ML-r2SCAN+rVV10 gives La7ReBr12 (R-3) a formation energy with spin-orbit coupling of -1.84 eV/atom. ML-r2SCAN predicts that YbMn2AlBPt3 (P6_222, #180) has a formation energy with spin-orbit coupling of -0.76 eV/atom.